Estimated by a model fitted to DFT

Task: estimate the ML-r2SCAN+rVV10 result for a film of TmMg(100) on Tb(10-10).
Answer: W<sub>sep</sub> 2.29 J/m2

Q: What does ML-r2SCAN+rVV10 give for Cmcm LaRh(010) on R-3m PdCoO2(0001)?
A: The W<sub>sep</sub> is 4.23 J/m2.

Task: estimate the ML-r2SCAN+rVV10 result for Fd-3m LaNi2(100) on Fm-3m Ag(110).
Answer: W<sub>sep</sub> 2.27 J/m2

Q: What does ML-r2SCAN+rVV10 give for a film of NbAu<sub>2</sub>(10-10) on Sb<sub>2</sub>Te<sub>2</sub>Se(0001) (remark: this method failed a lab check: work of separation)?
A: The W<sub>sep</sub> is 1.99 J/m2.

Task: estimate the ML-r2SCAN+rVV10 result for a film of PtCoO<sub>2</sub>(11-20) on AlSb(100) (remark: this method failed a lab check: work of separation).
Answer: W<sub>sep</sub> 1.91 J/m2

Q: What does ML-r2SCAN+rVV10 give for Pm-3m LuPd(111) on Pm-3m FeNi3(111)?
A: The W<sub>sep</sub> is 3.33 J/m2.

Q: What does ML-r2SCAN+rVV10 give for the interface between Rh(111) and spinel-structured ZnGa<sub>2</sub>O<sub>4</sub>(001) (remark: this method failed a lab check: a work of adhesion's change between two substrates)?
A: The W<sub>sep</sub> is 1.43 J/m2.

Task: estimate the ML-r2SCAN+rVV10 result for a film of ZrSi<sub>2</sub>(010) on LaCuO<sub>3</sub>(11-20).
Answer: W<sub>sep</sub> 4.7 J/m2

Q: What does ML-r2SCAN+rVV10 give for Pm-3m ScRh3(110) on P41212 SiO2(100) (remark: this method failed a lab check: work of separation)?
A: The W<sub>sep</sub> is 2.8 J/m2.

Q: What does ML-r2SCAN+rVV10 give for a film of LaMg<sub>2</sub>(111) on LaPd<sub>3</sub>(110)?
A: The W<sub>sep</sub> is 3.04 J/m2.

Q: What does ML-r2SCAN+rVV10 give for a film of ZrH<sub>2</sub>(101) on Ti<sub>5</sub>Te<sub>4</sub>(100)?
A: The W<sub>sep</sub> is 0.59 J/m2.

Q: What does ML-r2SCAN+rVV10 give for a film of LaPd<sub>3</sub>(100) on PtGe<sub>2</sub>(010)?
A: The W<sub>sep</sub> is 3.05 J/m2.

Q: What does ML-r2SCAN+rVV10 give for a film of InSe(0001) [P6<sub>3</sub>/mmc] on Ge(110)?
A: The W<sub>sep</sub> is 0.23 J/m2.

Task: estimate the ML-r2SCAN+rVV10 result for a film of AlTi<sub>4</sub>N<sub>3</sub>(0001) on AgAlTe<sub>2</sub>(110) (remark: this method failed a lab check: work of separation).
Answer: W<sub>sep</sub> 2.37 J/m2

Task: estimate the ML-r2SCAN+rVV10 result for a film of Ca<sub>4</sub>As<sub>2</sub>O(001) on Rb<sub>2</sub>CaH<sub>4</sub>(001).
Answer: W<sub>sep</sub> 0.7 J/m2

Q: What does ML-r2SCAN+rVV10 give for I4/m Ti4O5(100) on Im-3m Mo(100)?
A: The W<sub>sep</sub> is 3.38 J/m2.